These calculated values have been blurred a little, so none is exact

wurtzite GaN, nearest-neighbour pair of Zn occupying one Ga site and Sc occupying one Ga site by approximate HSE06 -> binding energy (positive if they attract) (Sc_Ga(0) + Zn_Ga(0) → Sc_Ga–Zn_Ga(0)) 0.21 eV
α-Al2O3, C occupying one O site immediately neighbouring an interstitial H atom by approximate HSE06 (remark: C_O–H_i(+5) may not be converged; the host may rearrange around C_O–H_i(+5); C_O(+4) may not be converged) -> complex binding energy for total charge +5 -0.79 eV
3C-SiC, Al_Si substitutional defect next to B substituting for Si by approximate HSE06 -> binding energy with the Fermi level at the conduction band's bottom -0.33 eV
polar orthorhombic HfO2, aluminum on the hafnium site paired with tantalum on the hafnium site by approximate HSE06 -> pair binding energy at total charge 0 0.53 eV